# Surrogate-model predictions for possibly hypothetical materials

We ran ML-r2SCAN meta-GGA on Ba dissolved in W at 550 K and found that its free energy of solute segregation to grain boundaries is -3.08 eV.
We ran ML-r2SCAN meta-GGA on Sn dissolved in W at 500 K and found that its free energy of solute segregation to grain boundaries is -1.55 eV.
We ran ML-r2SCAN meta-GGA on C dissolved in W at 900 K and found that its free energy of solute segregation to grain boundaries is -2.78 eV.
We ran ML-r2SCAN meta-GGA on W dissolved in Pt at 500 K and found that its free energy of solute segregation to grain boundaries is -0.04 eV.
When Ru dissolved in Ni at 900 K is calculated with ML-r2SCAN meta-GGA, the free energy of solute segregation to grain boundaries is -0.23 eV.
We ran ML-r2SCAN meta-GGA on Ta dissolved in Ru at 600 K and found that its free energy of solute segregation to grain boundaries is -0.26 eV.
When I in Ni at 900 K is calculated with ML-r2SCAN meta-GGA, the free energy of solute segregation to grain boundaries is -1.30 eV.
We ran ML-r2SCAN meta-GGA on N dissolved in Ni at 400 K and found that its free energy of solute segregation to grain boundaries is -0.93 eV.
When Si solute in hcp Co at 900 K is calculated with ML-r2SCAN meta-GGA, the free energy of solute segregation to grain boundaries is -0.25 eV.
When Zn dissolved in Ni at 550 K is calculated with ML-r2SCAN meta-GGA, the free energy of solute segregation to grain boundaries is -0.17 eV.
When Sn dissolved in Mo at 500 K is calculated with ML-r2SCAN meta-GGA, the free energy of solute segregation to grain boundaries is -0.94 eV.
We ran ML-r2SCAN meta-GGA on Nb dissolved in Ti at 400 K and found that its free energy of solute segregation to grain boundaries is -0.25 eV.